Within ML-HSE06 with spin–orbit coupling, a Mg$_{0.0625}$Cd$_{0.0625}$Zn$_{0.875}$O/Ga$_{0.3125}$Al$_{0.6875}$N heterostructure, strained to Cd$_{0.0625}$Zn$_{0.9375}$O (0001) (remark: this method failed a lab check) is found to have a valence band offset (Mg$_{0.0625}$Cd$_{0.0625}$Zn$_{0.875}$O relative to Al$_{0.6875}$Ga$_{0.3125}$N) of 0.28 eV.
Within ML-HSE06 with spin–orbit coupling, a GaSb$_{0.375}$P$_{0.625}$/GaSb$_{0.4375}$As$_{0.5625}$ heterostructure, strained to Ge (001) (remark: this method failed a lab check) is found to have a valence band offset (GaP$_{0.625}$Sb$_{0.375}$ relative to GaAs$_{0.5625}$Sb$_{0.4375}$) of -0.29 eV.